La$_{2}$GdAs$_{3}$O$_{11}$F$_{2}$ (space group P6$_{3}$/mmc)
functional: ML-r2SCAN
spacing between the uppermost valence band and the next one of like spin: 0.00 eV

SrIrF6 (space group R-3)
functional: ML-r2SCAN
spacing between the uppermost valence band and the next one of like spin: 0.00 eV

AcSnFeO$_{6}$ (space group P$\bar{3}$1c)
functional: ML-r2SCAN
spacing between the uppermost valence band and the next one of like spin: 0.00 eV

Ca$_{2}$Ni(InO$_{3}$)$_{2}$ (space group P$\bar{1}$)
functional: ML-r2SCAN+U
spacing between the uppermost valence band and the next one of like spin: 0.10 eV

BaY2NiO5 (space group Pnma)
functional: ML-r2SCAN
spacing between the uppermost valence band and the next one of like spin: 0.00 eV

Mo9O22 (space group P21)
functional: ML-r2SCAN+U
spacing between the uppermost valence band and the next one of like spin: 0.01 eV

Cu(O$_{2}$)F (space group P2$_{1}$)
functional: ML-r2SCAN+rVV10
spacing between the uppermost valence band and the next one of like spin: 0.06 eV

KFeAgWF$_{8}$ (space group Cm)
functional: ML-r2SCAN+U
spacing between the uppermost valence band and the next one of like spin: 0.27 eV

C$_{34}$H$_{30}$Cl$_{2}$MnO$_{12}$ (space group P$\bar{1}$)
functional: ML-r2SCAN+rVV10
spacing between the uppermost valence band and the next one of like spin: 0.28 eV

N24H28Mo2 (space group P-1)
functional: ML-r2SCAN+rVV10
spacing between the uppermost valence band and the next one of like spin: 0.04 eV

Ni5(TeO3)6Cl2 (space group P1)
functional: ML-r2SCAN+U+rVV10
spacing between the uppermost valence band and the next one of like spin: 0.04 eV

Mn$_{3}$Ge$_{5}$O$_{16}$ (space group Cm)
functional: ML-r2SCAN+U
spacing between the uppermost valence band and the next one of like spin: 0.07 eV